Estimates from a network trained on simulations for real and hypothetical materials (not first-principles results).

Calculations on the (010) LiSiBO$_4$ surface (Pc, monoclinic) with ML-PBEsol yield a valence band maximum below the vacuum level of 7.08 eV. With ML-r2SCAN+rVV10, we obtain for the (021) MgPtSn$_2$O$_6$ surface (Cmmm, orthorhombic) a valence band maximum below the vacuum level of 5.29 eV. Calculations on the (110) Li$_3$NpO$_4$ surface (Cmcm, orthorhombic) with ML-r2SCAN yield a valence band maximum below the vacuum level of 3.94 eV. Calculations on the (100) Ba$_2$AmLuGa$_2$O$_8$ surface (P2$_1$, monoclinic) with ML-r2SCAN yield a valence band maximum below the vacuum level of 3.57 eV.